Provenance: each value below was estimated by a machine-learned model emulating the named method, and none was calculated or measured. Some random noise has been added.

Estimated relaxed separation energy per unit area for an interface holding sulfur at a coverage of 0.81 ML between Ir(111) and BaO-terminated BaSnO$_3$(001) (remark: this method failed a lab check: a work of adhesion's change between two substrates) (ML-predicted r2SCAN+rVV10): 0.58 J m⁻².
We report the ML-predicted r2SCAN film-substrate work of separation (including relaxation, with the impurity remaining on the surface where it is more stable) for the Rh(111)/OsO$_2$(101) interface with 13.3 nitrogen atoms per square nanometre (remark: not checked against measurements) as 0.40 J m⁻².
For interstitial sodium located at the Ge(001)/Sc$_5$Si$_3$ boundary (remark: an idealized interface), the ML-predicted r2SCAN segregation energy (final minus initial energy as the dopant leaves the semiconductor interior for the best interface site) is about -1.1 eV.
System: one oxygen atom in an interstitial position added to the dopant-decorated vacancy C4V in diamond-cubic germanium; functional: ML-predicted HSE06; capture energy (drop in energy on adding one neutral interstitial to the neutral cluster): about 1.9 eV.
Q: What is the ML-predicted HSE06 association energy (neutral defects, positive means attraction) for a vacancy of Ge next to F on Ge's site in zinc-blende SiGe (F-43m, an ordered alloy)? A: about 2.0 eV.
The ML-predicted HSE06 number for the pair binding energy for neutral defects (isolated defects minus complex) of Mg at the La position neighboring interstitial N in rhombohedral LaAlO3 (#167) is 1.8 eV.
System: the vacancy-dopant cluster In2NV in Si-I; functional: ML-predicted HSE06; vacancy-dopant cluster binding energy (amount by which the neutral cluster lies below all its isolated neutral parts): 5.6 eV.
Within the ML-predicted r2SCAN approximation, the segregation energy (best interface site versus semiconductor bulk, negative values favour pile-up) for the hydrogen interstitial at the TaGe$_2$ (CrSi2 type)/Si(110) interface (remark: an idealized interface) takes the value -2.0 eV.
ML-predicted HSE06 binding energy (positive if they attract) (between neutral defects) for a defect pair of a gallium vacancy defect and a nickel-on-gallium substitution in zinc-blende gallium antimonide: about 0.0 eV.
Our ML-predicted r2SCAN estimate of the relaxed separation work for the RuAl(110)/Re-terminated ReB$_2$(0001) stack with aluminum at an areal density of 10.8 nm^-2 between the layers (remark: not checked against measurements) is 3.8 J m⁻².
What does ML-predicted HSE06 give for the E_b (neutral pair from neutral constituents, positive if bound) of the fluorine-scandium pair (F_O–Scᵢ) in sinoite (disilicon dinitride oxide)? 0.15 eV.
In ML-predicted HSE06, the complex binding energy for neutral defects (positive if bound) associated with interstitial Al next to interstitial H in hexagonal La2O3 (P-3m1) is 2.0 eV.
Checked the ML-predicted r2SCAN relaxed separation work for In(101) on Ti$_5$Si$_3$(10$\bar{1}$0) with manganese at 1 monolayer coverage trapped beneath the film (remark: not checked against measurements) and got 2.73 J m⁻².
Modelling a film of Bi(0001) on BiOCl(001) with silicon at a coverage of 0.71 ML at the interface (remark: not checked against measurements) with ML-predicted r2SCAN, one finds that the relaxed work of separation (cost per unit area of detaching the film, with the impurity on the more favourable face) is 0.10 J m⁻².
Entry for the In_Si substitutional defect placed at the AuZn-on-Si(110) interface (remark: an idealized interface): ML-predicted r2SCAN segregation energy (minimum dopant energy over interface sites minus its energy within the semiconductor) = about -1.0 eV.
The entry for germanium substituting for Si at an interface site in the Ca$_5$Ge$_3$/Si(001) stack (remark: an idealized interface) records the ML-predicted r2SCAN interfacial dopant segregation energy as about 0.2 eV.
Applied to Mg on W's site next to interstitial Pt in 2H-WSe2 (P63/mmc), ML-predicted HSE06 gives the pair binding energy (neutral pair from neutral constituents, positive if bound) as 1.8 eV.
